Within ML-r2SCAN, Rh2MgSb (P63/mmc) is found to have a reflectivity for light of wavelength 633 nm of 53 %.
Within ML-r2SCAN, orthorhombic Pt5Ni7 (C222) is found to have a reflectivity for light of wavelength 633 nm of 71 %.
tetragonal Al2La2Li6BaSi7 (P4/mmm) was studied in ML-r2SCAN, where its reflectivity for light of wavelength 633 nm equals 47 %.
tetragonal SnInHf6 (P4/mmm) was studied in ML-r2SCAN, where its reflectivity for light of wavelength 633 nm equals 58 %.
Within ML-r2SCAN, orthorhombic Mg3In2GePd6 (Imma) is found to have a reflectivity for light of wavelength 633 nm of 64 %.
Within ML-r2SCAN, Mg5Pt4Pd (P4/mmm) is found to have a reflectivity for light of wavelength 633 nm of 66 %.
tetragonal Ga4Rh2Co (P4/mmm) was studied in ML-r2SCAN, where its reflectivity for light of wavelength 633 nm equals 57 %.
Within ML-r2SCAN, hexagonal In2Pd3Sr (P6/mmm) is found to have a reflectivity for light of wavelength 633 nm of 67 %.
Within ML-r2SCAN, ZrTa6TiV7Os3 (P-3m1) is found to have a reflectivity for light of wavelength 633 nm of 59 %.
cubic PtCr4Mo (F-43m) was studied in ML-r2SCAN, where its reflectivity for light of wavelength 633 nm equals 65 %.
Within ML-r2SCAN, tetragonal Fe4ZrSrSi4 (P4/mmm) is found to have a reflectivity for light of wavelength 633 nm of 49 %.
V4CP2 (C2/m) was studied in ML-r2SCAN, where its reflectivity for light of wavelength 633 nm equals 55 %.